Machine-learning estimates, not calculations

Formula  Functional  W_sep [J m-2]
tetragonal Mo5Ge3(110)/hexagonal Ti(10-10) interface  estimated r2SCAN+rVV10  4.3